Surrogate-model predictions for possibly hypothetical materials.

We ran ML-r2SCAN+rVV10 on Ti₅Si₃(10-10) (P6₃/mcm) on top of BaF₂(111) (Fm-3m) (remark: this method failed a lab check) and found that its work of separation per unit area is 1.08 J/m2.
We ran ML-HSE on the P vacancy (V_P) in LiMgAlP₂ (lithium magnesium aluminum phosphide) (F-43m) (remark: further charges may be stable) and found that its (0/+) level relative to the valence band maximum is 1.81 eV.
We ran ML-r2SCAN+rVV10 on Cs₂NiAl₄Si₂ (cesium nickel aluminum silicide) (I4/mmm) and found that its estimated band gap is 0.00 eV.
When Li₅Ca₂N (lithium calcium nitride) (R-3) is calculated with ML-r²SCAN, the electrical resistivity at 300 K is 9.4 μΩ cm.
We ran ML-r²SCAN on crystalline Ni3Pd on amorphous HfO2 with 4.5 O/nm² between them (remark: a learned potential made the glass) and found that its unrelaxed Wad is 2.19 J/m2.
When GaNb₃O₉ (gallium niobium oxide) (Pmma) is calculated with ML-r²SCAN, the high-frequency dielectric constant is 5.13.
When Ga₀.₆₆Ta₀.₂₉Al₀.₀₅O₁.₀₁N₀.₅₂ glass is calculated with ML-HSE (remark: a learned potential made the glass), the estimated Eg including tail states is 3.48 eV.
We ran ML-r2SCAN+rVV10 on 82.1Al₂O₃–6.6Sc₂O₃–11.3BaO glass (mol%) (remark: a learned potential made the glass) and found that its Young's modulus E is 135 GPa.
We ran ML-HSE on BaLaSi₄N₇ (P6₃mc) and found that its estimated band gap is 3.83 eV.
We ran ML-HSE on the Gd₂O₂S (10-10) surface (P-3m1) (from the bulk band edges) and found that its valence band maximum below the vacuum level is 6.62 eV.
When Cr₁₂Co₃IrPd₃Rh₃ (F-43m) is calculated with ML-GGA-PBEsol, the electrical resistivity at 300 K is 93 μΩ cm.
When the CaBi₂SiO₆ (110) surface (P2₁) is calculated with an ML model of the study of adsorption in HSE06 (starting from r2SCAN's structures), the adsorption energy E_ads of CO calculated with the HSE06 hybrid functional is -0.30 eV.